{"compound": "Al2AuBa2", "space_group": "C2/m", "method": "ML-r²SCAN", "lowest unscreened intraband plasma energy over electric-field directions [eV]": 1.7}
{"compound": "PtAg3Cu3MnSc2Y2", "space_group": "P6_3/mmc", "method": "ML-r²SCAN", "lowest unscreened intraband plasma energy over electric-field directions [eV]": 2.7}
{"compound": "Pt3Al", "space_group": "C222", "method": "ML-r²SCAN", "lowest unscreened intraband plasma energy over electric-field directions [eV]": 3.5}
{"compound": "Ni14PtGe", "space_group": "Amm2", "method": "ML-r²SCAN", "lowest unscreened intraband plasma energy over electric-field directions [eV]": 4.2}
{"compound": "HfRu2", "space_group": "P6/mmm", "method": "ML-r²SCAN", "lowest unscreened intraband plasma energy over electric-field directions [eV]": 4.0}
{"compound": "Ni3As2", "space_group": "P-4m2", "method": "ML-r²SCAN", "lowest unscreened intraband plasma energy over electric-field directions [eV]": 3.8}
{"compound": "Mg5Sc3", "space_group": "P4/m", "method": "ML-r²SCAN", "lowest unscreened intraband plasma energy over electric-field directions [eV]": 2.8}
{"compound": "Nb5TaRh2", "space_group": "P-4m2", "method": "ML-r²SCAN", "lowest unscreened intraband plasma energy over electric-field directions [eV]": 3.7}
{"compound": "Cu2Zr", "space_group": "P6/mmm", "method": "ML-r²SCAN", "lowest unscreened intraband plasma energy over electric-field directions [eV]": 4.4}
{"compound": "Rh3Sc2Nb", "space_group": "P4/mmm", "method": "ML-r²SCAN", "lowest unscreened intraband plasma energy over electric-field directions [eV]": 4.5}
{"compound": "Au2PdAg", "space_group": "Immm", "method": "ML-r²SCAN", "lowest unscreened intraband plasma energy over electric-field directions [eV]": 6.4}
{"compound": "Ba2Y14Sn22Ge7Au28", "space_group": "Cmm2", "method": "ML-r²SCAN", "lowest unscreened intraband plasma energy over electric-field directions [eV]": 1.6}
{"compound": "YLu2C", "space_group": "Immm", "method": "ML-r²SCAN", "lowest unscreened intraband plasma energy over electric-field directions [eV]": 2.0}
{"compound": "TiCoB4", "space_group": "Immm", "method": "ML-r²SCAN", "lowest unscreened intraband plasma energy over electric-field directions [eV]": 2.7}
{"compound": "Pt18Fe2In3Ti2Y9", "space_group": "C2/c", "method": "ML-r²SCAN", "lowest unscreened intraband plasma energy over electric-field directions [eV]": 1.7}
{"compound": "Ti3VW", "space_group": "P-1", "method": "ML-r²SCAN", "lowest unscreened intraband plasma energy over electric-field directions [eV]": 2.4}
{"compound": "Ac4LaO5", "space_group": "Immm", "method": "ML-r²SCAN", "lowest unscreened intraband plasma energy over electric-field directions [eV]": 4.2}
{"compound": "RbTa(CN)3", "space_group": "Fm-3m", "method": "ML-r²SCAN", "lowest unscreened intraband plasma energy over electric-field directions [eV]": 2.1}
{"compound": "Rh24Ga2Zn", "space_group": "P-3m1", "method": "ML-r²SCAN", "lowest unscreened intraband plasma energy over electric-field directions [eV]": 4.1}
{"compound": "Cu10TiLa4Ge8", "space_group": "P4/mmm", "method": "ML-r²SCAN", "lowest unscreened intraband plasma energy over electric-field directions [eV]": 2.2}
{"compound": "In3Co2Y3", "space_group": "P-62m", "method": "ML-r²SCAN", "lowest unscreened intraband plasma energy over electric-field directions [eV]": 2.4}
{"compound": "Ag9Pd3Au", "space_group": "C2/m", "method": "ML-r²SCAN", "lowest unscreened intraband plasma energy over electric-field directions [eV]": 6.3}
{"compound": "Mg3Ag20Bi2Ru5", "space_group": "Immm", "method": "ML-r²SCAN", "lowest unscreened intraband plasma energy over electric-field directions [eV]": 2.9}
{"compound": "SiPt2Al4", "space_group": "Pnma", "method": "ML-r²SCAN", "lowest unscreened intraband plasma energy over electric-field directions [eV]": 3.3}
{"compound": "Rh5Pt2Ag5Zr4", "space_group": "P6_3/mmc", "method": "ML-r²SCAN", "lowest unscreened intraband plasma energy over electric-field directions [eV]": 2.5}
{"compound": "YNpB24", "space_group": "R-3m", "method": "ML-r²SCAN", "lowest unscreened intraband plasma energy over electric-field directions [eV]": 2.7}
{"compound": "Al3Y8Se4O", "space_group": "Cm", "method": "ML-r²SCAN", "lowest unscreened intraband plasma energy over electric-field directions [eV]": 1.6}
{"compound": "Pt8MgY3", "space_group": "R3m", "method": "ML-r²SCAN", "lowest unscreened intraband plasma energy over electric-field directions [eV]": 3.4}
{"compound": "Sr3NiSb3Ge2", "space_group": "P-62m", "method": "ML-r²SCAN", "lowest unscreened intraband plasma energy over electric-field directions [eV]": 2.5}
{"compound": "Cu6Zn6La2Ba9Si12", "space_group": "R3m", "method": "ML-r²SCAN", "lowest unscreened intraband plasma energy over electric-field directions [eV]": 0.6}
{"compound": "Rh12Ir2Mg3Ca6", "space_group": "F-43m", "method": "ML-r²SCAN", "lowest unscreened intraband plasma energy over electric-field directions [eV]": 2.3}
{"compound": "MnFe3GeRuPt2", "space_group": "I-4m2", "method": "ML-r²SCAN", "lowest unscreened intraband plasma energy over electric-field directions [eV]": 3.2}